Machine-learning estimates

[ML-DFT (r2SCAN)] crystalline MoNbN₂/amorphous ZrO₂ interface (remark: a learned potential made the glass): unrelaxed W_sep = 2.3 J/m²
[ML-DFT (r2SCAN)] largely disordered BeZr/amorphous Al₂O₃ interface (remark: a learned potential made the glass): unrelaxed W_sep = 3.9 J/m²
[ML-DFT (r2SCAN)] Pd3Zr on amorphous Al2O3 (remark: a learned potential made the glass): unrelaxed W_sep = 1.6 J/m²
[ML-DFT (r2SCAN)] Os3Mo on amorphous ZrO2 (remark: a learned potential made the glass): unrelaxed W_sep = 2.6 J/m²
[ML-DFT (r2SCAN)] crystalline HfNbN₂/amorphous ZrO₂ interface (remark: a learned potential made the glass): unrelaxed W_sep = 1.8 J/m²
[ML-DFT (r2SCAN)] crystalline Zr₃Pb/amorphous HfO₂ interface (remark: a learned potential made the glass): unrelaxed W_sep = 3.2 J/m²
[ML-DFT (r2SCAN)] MnMo/amorphous HfO₂ interface (remark: a learned potential made the glass): unrelaxed W_sep = 2.8 J/m²
[ML-DFT (r2SCAN)] crystalline IrN on amorphous HfSiO4 with 7 O/nm² between them (remark: a learned potential made the glass): unrelaxed W_sep = 1.6 J/m²
[ML-DFT (r2SCAN)] crystalline AlTiN2 on amorphous ZrO2 (remark: a learned potential made the glass): unrelaxed W_sep = 2.4 J/m²
[ML-DFT (r2SCAN)] crystalline NbRe/amorphous HfO₂ interface (remark: a learned potential made the glass): unrelaxed W_sep = 3.1 J/m²
[ML-DFT (r2SCAN)] largely disordered AgW/amorphous Al₂O₃ interface, with 2 O/nm² at the interface (remark: a learned potential made the glass): unrelaxed W_sep = 1.9 J/m²
[ML-DFT (r2SCAN)] NbMo/amorphous HfO₂ interface (remark: a learned potential made the glass): unrelaxed W_sep = 2.8 J/m²
[ML-DFT (r2SCAN)] PbHf/amorphous Al₂O₃ interface (remark: a learned potential made the glass): unrelaxed W_sep = 0.7 J/m²
[ML-DFT (r2SCAN)] largely disordered La₃Fe/amorphous HfO₂ interface (remark: a learned potential made the glass): unrelaxed W_sep = 3.4 J/m²
[ML-DFT (r2SCAN)] crystalline Pd₃Co/amorphous SiO₂ interface (remark: a learned potential made the glass): unrelaxed W_sep = 0.5 J/m²
[ML-DFT (r2SCAN)] CuRe/amorphous SiO₂ interface (remark: a learned potential made the glass): unrelaxed W_sep = 0.6 J/m²
[ML-DFT (r2SCAN)] Cd₃Ta/amorphous HfO₂ interface, with 4.5 O/nm² at the interface (remark: a learned potential made the glass): unrelaxed W_sep = 2.6 J/m²
[ML-DFT (r2SCAN)] Pt₃Sb/amorphous Al₂O₃ interface, with 4.5 O/nm² at the interface (remark: a learned potential made the glass): unrelaxed W_sep = 1.8 J/m²
[ML-DFT (r2SCAN)] Ni₃Fe/amorphous HfO₂ interface (remark: a learned potential made the glass): unrelaxed W_sep = 2.0 J/m²
[ML-DFT (r2SCAN)] Mo₃Ba/amorphous Al₂O₃ interface, with 4.5 O/nm² at the interface (remark: a learned potential made the glass): unrelaxed W_sep = 2.0 J/m²
[ML-DFT (r2SCAN)] crystalline Ta₃HfN₄/amorphous ZrO₂ interface, with 2 O/nm² at the interface (remark: a learned potential made the glass): unrelaxed W_sep = 3.4 J/m²
[ML-DFT (r2SCAN)] Mo₃Mg/amorphous HfO₂ interface (remark: a learned potential made the glass): unrelaxed W_sep = 2.3 J/m²
[ML-DFT (r2SCAN)] crystalline NbW/amorphous ZrO₂ interface (remark: a learned potential made the glass): unrelaxed W_sep = 3.3 J/m²
[ML-DFT (r2SCAN)] AgMg/amorphous ZrO₂ interface (remark: a learned potential made the glass): unrelaxed W_sep = 1.9 J/m²